Surrogate-model predictions

| formula | functional | remark | work of separation [J/m²] |
|---|---|---|---|
| Co(0001) coating on B-terminated CuAl2-type Mo₂B(001) | surrogate r²SCAN+rVV10 | this method has passed no lab check, and failed one on pairs that react | 4.53 |
| Fd-3m ZrMo2(111) on Fm-3m Na2S(111) | surrogate r²SCAN+rVV10 | this method failed a lab check: work of separation | 1.05 |
| P-3m1 SnS2(0001) on R-3m YOF(0001) | surrogate r²SCAN+rVV10 | - | 0.41 |
| film of α-Pa(110) on orthorhombic FeAl₆(001) | surrogate r²SCAN+rVV10 | - | 3.21 |